* Co12SnIr15Pd6Pb2 (Amm2): ML-r²SCAN interband part of Im ε(ω) at a photon energy of 0.5 eV 107
* CaAgBiTe3 (P21/m): ML-r2SCAN shifted to the HSE06 gap + SOC refractive-index anisotropy at 589 nm 0.52